Estimated by a model fitted to DFT

Calculations on Fe in place of one Zr atom beside substitutional As on the Zr sublattice in m-ZrO2 with ML-predicted HSE06 (remark: shallow levels aren't counted) yield a transition level below conduction band (0/-1) of 2.13 eV.
Calculations on a complex of Ga in place of one Te atom and an In atom occupying a Zn site in zinc-blende ZnTe with ML-estimated HSE06 (remark: shallow levels aren't counted) yield an energy of the +1/0 transition below the conduction band bottom of 2.06 eV.